Surrogate-model predictions (not first-principles results)

We ran ML-r2SCAN+U on triclinic Ni$_{16}$O$_{15}$(OH)$_{2}$ [P-1] and found that its estimated change in band gap per unit volumetric strain is -2.73 eV.
When Nd2CaTiO6 [P21/c] is calculated with ML-r2SCAN (remark: 4f levels left out), the estimated change in band gap per unit volumetric strain is -1.75 eV.
When orthorhombic indium tin sulfide In$_{4}$SnS$_{7}$ [Pmn2$_{1}$] is calculated with ML-r2SCAN, the estimated change in band gap per unit volumetric strain is 0.41 eV.
When monoclinic zinc succinate [C2/c] is calculated with ML-r2SCAN, the estimated change in band gap per unit volumetric strain is 1.90 eV.
When triclinic Sb$_{2}$ZnMoO$_{6}$ [P-1] is calculated with ML-r2SCAN+U, the estimated change in band gap per unit volumetric strain is 1.77 eV.
We ran ML-r2SCAN on orthorhombic Pb$_{2}$SbF$_{7}$ [Fmm2] and found that its estimated change in band gap per unit volumetric strain is 0.68 eV.
When monoclinic YBi$_{3}$MoWO$_{12}$ [C2/c] is calculated with ML-r2SCAN+rVV10, the estimated change in band gap per unit volumetric strain is 6.00 eV.
When Ru2TiSn [Fm-3m] is calculated with ML-r2SCAN, the estimated change in band gap per unit volumetric strain is -0.34 eV.
When tetragonal lithium magnesium oxide Li$_{6}$MgO$_{4}$ [P4$_{2}$/nmc] is calculated with ML-r2SCAN+U, the estimated change in band gap per unit volumetric strain is -5.71 eV.
We ran ML-r2SCAN+rVV10 on triclinic Zr$_{4}$H$_{13}$NO$_{6}$P$_{2}$Zn [P-1] and found that its estimated change in band gap per unit volumetric strain is 1.09 eV.
We ran ML-r2SCAN on orthorhombic Cu$_{3}$PSe$_{2}$S$_{2}$ [Pmn2$_{1}$] and found that its estimated change in band gap per unit volumetric strain is -3.48 eV.
When monoclinic Sr$_{4}$BiO(PO$_{4}$)$_{3}$ [P2$_{1}$/m] is calculated with ML-r2SCAN, the estimated change in band gap per unit volumetric strain is -2.41 eV.
When monoclinic Sr$_{2}$Y$_{2}$CuPtO$_{8}$ [C2/c] is calculated with ML-r2SCAN, the estimated change in band gap per unit volumetric strain is -0.04 eV.
We ran ML-r2SCAN+rVV10 on C10H16N2Al8 [Pmmn] and found that its estimated change in band gap per unit volumetric strain is 0.60 eV.
We ran ML-r2SCAN on monoclinic ScAgSnBi$_{2}$Se$_{3}$S$_{3}$ [Cc] and found that its estimated change in band gap per unit volumetric strain is 3.12 eV.
When Mg10Ge3O14F4 [Pnnm] is calculated with ML-r2SCAN, the estimated change in band gap per unit volumetric strain is -5.97 eV.
When Nb2FePdSn2 [I-42d] is calculated with ML-r2SCAN, the estimated change in band gap per unit volumetric strain is -0.50 eV.
When hexagonal HMgF$_{3}$ [P6$_{3}$/mmc] is calculated with ML-r2SCAN+U, the estimated change in band gap per unit volumetric strain is -5.46 eV.
When triclinic C$_{14}$H$_{10}$N$_{4}$O$_{6}$Pb [P-1] is calculated with ML-r2SCAN+rVV10, the estimated change in band gap per unit volumetric strain is 1.16 eV.
We ran ML-r2SCAN+U on tetragonal magnesium nickel fluoride MgNiF$_{4}$ [I4$_{1}$md] and found that its estimated change in band gap per unit volumetric strain is -0.90 eV.
We ran ML-r2SCAN+rVV10 on Ag(NbF6)2 [P-1] and found that its estimated change in band gap per unit volumetric strain is 0.61 eV.
We ran ML-r2SCAN on orthorhombic sodium niobium oxide [Pnma] and found that its estimated change in band gap per unit volumetric strain is -2.96 eV.
We ran ML-r2SCAN on tetragonal Fr$_{2}$CdGeS$_{4}$ [I-42m] and found that its estimated change in band gap per unit volumetric strain is -2.04 eV.
When triclinic lithium cobalt oxide Li$_{6}$Co$_{2}$O$_{7}$ [P-1] is calculated with ML-r2SCAN+U, the estimated change in band gap per unit volumetric strain is 1.00 eV.
We ran ML-r2SCAN+rVV10 on orthorhombic osmium arsenide OsAs$_{2}$ [Pnnm] and found that its estimated change in band gap per unit volumetric strain is -0.72 eV.
When BaCa2Sn2O7 [Cc] is calculated with ML-r2SCAN+U, the estimated change in band gap per unit volumetric strain is -9.69 eV.
We ran ML-r2SCAN+U on orthorhombic rubidium chromium fluoride RbCrF$_{5}$ [Pmc2$_{1}$] and found that its estimated change in band gap per unit volumetric strain is 0.30 eV.
When monoclinic Si$_{3}$H$_{4}$C$_{6}$OF$_{4}$ [Cm] is calculated with ML-r2SCAN+rVV10, the estimated change in band gap per unit volumetric strain is 1.06 eV.
We ran ML-r2SCAN on tetragonal calcium manganese oxide Ca$_{3}$MnO$_{4}$ [P4/mmm] and found that its estimated change in band gap per unit volumetric strain is 3.97 eV.
When tetragonal strontium nickel zinc fluoride SrNiZn$_{2}$F$_{8}$ [I-4] is calculated with ML-r2SCAN, the estimated change in band gap per unit volumetric strain is -1.62 eV.
When orthorhombic lead zirconium hafnium oxide Pb$_{3}$ZrHf$_{2}$O$_{9}$ [Pmm2] is calculated with ML-r2SCAN, the estimated change in band gap per unit volumetric strain is 0.79 eV.